# Learned estimates of DFT results for possibly hypothetical materials (not simulated directly)

Hf6Ti6V3N17 (space group C2/m)
functional: ML-r²SCAN
longitudinal sound velocity: 7.54 km s⁻¹

rhombohedral Y₂Ga₂Sb (space group R3̄m)
functional: ML-r²SCAN
longitudinal sound velocity: 4.72 km s⁻¹

Ba4Sr4Ca5 (space group I4/m)
functional: ML-r²SCAN
longitudinal sound velocity: 2.71 km s⁻¹

hexagonal DyAuP (space group P6̄m2)
functional: ML-r²SCAN
longitudinal sound velocity: 4.06 km s⁻¹

hexagonal Sc₅Bi₃Si (space group P6₃/mcm)
functional: ML-r²SCAN
longitudinal sound velocity: 4.37 km s⁻¹

Rh16Se7 (space group I-43m)
functional: ML-r²SCAN
longitudinal sound velocity: 4.95 km s⁻¹

tetragonal Ag₂Au₅Zn (space group I4/mmm)
functional: ML-r²SCAN
longitudinal sound velocity: 3.27 km s⁻¹

Ta2NiS6 (space group C2/m)
functional: ML-r2SCAN+rVV10
longitudinal sound velocity: 3.70 km s⁻¹

tetragonal CuIr₈ (space group I4/mmm)
functional: ML-r²SCAN
longitudinal sound velocity: 5.25 km s⁻¹

orthorhombic Y₆Pd₂In (space group Immm)
functional: ML-r²SCAN
longitudinal sound velocity: 4.05 km s⁻¹

N24H40Te2 (space group P-1)
functional: ML-r2SCAN+rVV10
longitudinal sound velocity: 3.78 km s⁻¹

monoclinic Rb₆Sn₅Br₆F₁₀ (space group C2/m)
functional: ML-r2SCAN+rVV10
longitudinal sound velocity: 2.56 km s⁻¹

trigonal Na₃TlBr₆ (space group P3̄1c)
functional: ML-r2SCAN+rVV10
longitudinal sound velocity: 2.60 km s⁻¹

rhombohedral Ra₃W₂O₉ (space group R3̄c)
functional: ML-r²SCAN
longitudinal sound velocity: 3.53 km s⁻¹

orthorhombic ZrAl₂CGe (space group Cmcm)
functional: ML-r²SCAN
longitudinal sound velocity: 6.78 km s⁻¹

tetragonal Sc₂Mg₂PtAuZn₂ (space group P4̄m2)
functional: ML-r²SCAN
longitudinal sound velocity: 4.38 km s⁻¹

trigonal ScAgPt₆ (space group P3̄1m)
functional: ML-r²SCAN
longitudinal sound velocity: 4.24 km s⁻¹

tetragonal Zr₂AgSb₃ (space group P4̄m2)
functional: ML-r²SCAN
longitudinal sound velocity: 4.31 km s⁻¹

Os2AlSi2 (space group I4/mmm)
functional: ML-r²SCAN
longitudinal sound velocity: 6.12 km s⁻¹

tetragonal Ca₂NiO₃Br (space group P4/nmm)
functional: ML-r2SCAN+U
longitudinal sound velocity: 5.23 km s⁻¹

SrIrGa6 (space group P4/mmm)
functional: ML-r²SCAN
longitudinal sound velocity: 4.10 km s⁻¹

Mg5MnRh6 (space group Cmmm)
functional: ML-r²SCAN
longitudinal sound velocity: 5.54 km s⁻¹

monoclinic Rb₃Mn₃TlClF₁₁ (space group Cm)
functional: ML-r²SCAN
longitudinal sound velocity: 3.99 km s⁻¹

triclinic Fe₃Al₂Sn₃ (space group P1̄)
functional: ML-r²SCAN
longitudinal sound velocity: 4.61 km s⁻¹

Tb4RhCo (space group F-43m)
functional: ML-r²SCAN
longitudinal sound velocity: 3.23 km s⁻¹

hexagonal Y₃Rh₂In₄ (space group P6̄)
functional: ML-r²SCAN
longitudinal sound velocity: 4.24 km s⁻¹

tetragonal AsRhSe₂ (space group P4̄m2)
functional: ML-r2SCAN+rVV10
longitudinal sound velocity: 4.16 km s⁻¹

hexagonal Zr₃Co₂GeAl₃ (space group P6̄2m)
functional: ML-r²SCAN
longitudinal sound velocity: 6.20 km s⁻¹

tetragonal Y₂Pd₃AgSi₄ (space group P4̄m2)
functional: ML-r²SCAN
longitudinal sound velocity: 5.43 km s⁻¹

hexagonal TaFe₆Sb₄ (space group P6̄m2)
functional: ML-r²SCAN
longitudinal sound velocity: 3.92 km s⁻¹

monoclinic Bi₄InS₇ (space group Cm)
functional: ML-r2SCAN+rVV10
longitudinal sound velocity: 3.07 km s⁻¹

tetragonal Mg₄ZrPt₅ (space group P4/mmm)
functional: ML-r²SCAN
longitudinal sound velocity: 4.21 km s⁻¹